Learned estimates of DFT results for materials that may not exist.

Formula, Space group, Case, Functional, Remark, Result
MgSe(100)/Ba3V2O8(0001) stack, -, -, ML-r2SCAN+rVV10 with HSE06 band edges, -, valence offset (film less substrate) 2.75 eV
orthorhombic Al5O6(BiO3), "Cmc2_1, No. 36", -, ML-B3LYP, without LO-TO splitting, highest zone-center phonon frequency 990 cm-1
rhombohedral barium lanthanum oxide (Ba3La4O9), "R3, No. 146", point defect H_i, "an ML model of the study of a defect (r2SCAN, against HSE06's band edges)", further charges may be stable, "defect's formation energy in mid-gap, under the growth that favours it 0.32 eV"
rhombohedral titanium niobium oxide (TiNb3O6), "R-3, No. 148", point defect Cl_O, ML-r2SCAN with HSE06 band edges, further charges may be stable, transition level above valence band (+1/0) 1.07 eV